Estimated by a model fitted to DFT

Crystal; Method; Remark; Result
Pm-3m LaPd3(110) on Fm-3m Pt(111); surrogate r2SCAN+rVV10; -; work of interfacial separation 3.48 J m-2
Fm-3m SrS(100) on Fm-3m K2PtCl6(100); surrogate r2SCAN+rVV10; -; work of interfacial separation 0.25 J m-2
TaN(11-20) [P-62m]/KLaS2(10-14) interface; surrogate r2SCAN+rVV10; this method failed a lab check: work of separation; work of interfacial separation 0.74 J m-2
Ag(100)/Pd4Se(001) interface; surrogate r2SCAN+rVV10; -; work of interfacial separation 2.7 J m-2
VN(110)–AgMg(110) interface; surrogate r2SCAN+rVV10; this method has passed no lab check, and failed one on pairs that react; work of separation (WoS) 2.27 J m-2
TaMoN(001)/CeO2(110) interface; surrogate r2SCAN+rVV10; this method failed a lab check: work of separation; work of interfacial separation 1.86 J m-2
ferroelectric orthorhombic HfO2(100)/GeAsSe(001) interface; surrogate r2SCAN+rVV10; -; work of interfacial separation 0.49 J m-2
Im-3m Li(110) on Pnma GdGaO3(110); surrogate r2SCAN+rVV10; this method failed a lab check: work of separation; work of interfacial separation 1.91 J m-2
Zr3AlN(001)/LaMg(110) interface; surrogate r2SCAN+rVV10; -; work of interfacial separation 2.07 J m-2
LuPd(100)/ZrRu(100) interface; surrogate r2SCAN+rVV10; -; work of interfacial separation 5.63 J m-2
P63/mmc LaSeF(0001) on P-3m1 CaZn2As2(0001); surrogate r2SCAN+rVV10; -; work of interfacial separation 0.6 J m-2
Pm-3m MgAu(100) on I4/mcm CoSn2(100); surrogate r2SCAN+rVV10; -; work of interfacial separation 1.84 J m-2
PdGe(111)/FePt(001) interface; surrogate r2SCAN+rVV10; -; work of interfacial separation 3.88 J m-2
Fm-3m Mg2Sn(110) on I222 Ag2BaSnS4(001); surrogate r2SCAN+rVV10; -; work of interfacial separation 0.94 J m-2
Po(100)/CuCrO2(11-20) interface; surrogate r2SCAN+rVV10; this method failed a lab check: work of separation; work of interfacial separation 0.88 J m-2
NiB(010)/SrNbO3(101) interface; surrogate r2SCAN+rVV10; -; work of interfacial separation 2.37 J m-2